Machine-learning estimates, not calculations

[ML-predicted r²SCAN+rVV10] Fm-3m TbTe(100) on P63/mmc V2AlC(10-10): work of separation = 1.3 J/m²
[ML-predicted r²SCAN+rVV10] Fm-3m NiSi₂(111) with a P4/mmm TiAl(101) overlayer: work of separation = 2.9 J/m²
[ML-predicted r²SCAN+rVV10] Pm-3m TmTl(100) with a P6₃/mmc La(0001) overlayer: work of separation = 2.3 J/m²
[ML-predicted r²SCAN+rVV10] P6₄22 TaSi₂(10-10) with a Fm-3m NbC(100) overlayer: work of separation = 2.7 J/m²
[ML-predicted r²SCAN+rVV10] Fm-3m YSe(100) with a Pmmn CuTe(001) overlayer: work of separation = 1.1 J/m²
[ML-predicted r²SCAN+rVV10] P6₃/mmc Lu(10-11) with a Pmmn CuTe(001) overlayer: work of separation = 2.3 J/m²
[ML-predicted r²SCAN+rVV10] F-43m TmNiSb(110) with a Pm-3m HoHg(110) overlayer (remark: this method failed a lab check: work of separation): work of separation = 2.2 J/m²
[ML-predicted r²SCAN+rVV10] Li(110) on Mo2C(101) (ζ-Fe2N structure) (remark: this method has passed no lab check, and failed one on pairs that react): work of separation = 2.5 J/m²